Estimates, from a fitted model

# ML-estimated refraction index; ML-estimated Young's modulus [GPa]; ML-estimated total thermal conductivity [W/(cm K)]
AlAs0.03Sb0.97 = 3.3, 76, 0.281
Mo2Br2SeO11 = 2.0, 43, 0.0180
Be0.93Ca1.07GeO4 (R-3) = 1.7, 130, 0.0461
Rb2NiF4 (I4/mmm) = 1.5, 62, 0.0219
La3AsBr2F12 = 1.6, 55, 0.0135
(NH4)2Mg2(SO4)3 = 1.6, 59, 0.0149
HgHfS3 = 2.9, 57, 0.0121
La4Ni3Pd2O11 = 2.4, 150, 0.0287
RbK2CoF6 = 1.4, 43, 0.0139
La2MnSe4 = 2.9, 68, 0.0125
ErInO3 (Pnma) = 2.0, 180, 0.056
Ba6Zn3RuS11 = 2.3, 60, 0.0089
Ti0.94Mg0.06O2 = 2.5, 240, 0.058
Rb2Ca3I3F5 = 1.7, 34, 0.0135
NaBe4PO7 = 1.6, 150, 0.0335
Al6B5S15F3 = 2.1, 48, 0.0305
HoPrO3 = 2.1, 180, 0.0207
Ba0.9La0.1TiO3 = 2.4, 180, 0.0282
RbNaO = 1.7, 40, 0.0165
(SbH4)2TeI4 = 2.4, 14, 0.0100
K2Ni2O12Se3 (P2_13) = 1.7, 62, 0.0259
Na2MnS2O8 (C2/c) = 1.5, 59, 0.0187
SrDy2CuS5 = 2.6, 90, 0.0134
PrKGeO4 = 1.8, 90, 0.0223
K3P5H24S26 = 1.8, 14, 0.0106
NaBi3O5 = 2.3, 57, 0.0137
SbCl4H = 1.9, 14, 0.0075
Sm2Br3F9 = 1.6, 31, 0.0114
RhAsSe = 4.5, 210, 0.105
Hf2Sr3O7 = 2.0, 200, 0.0278
Mn0.95O2Zn0.05 = 2.9, 210, 0.115
La4Te2N2O = 2.8, 80, 0.0222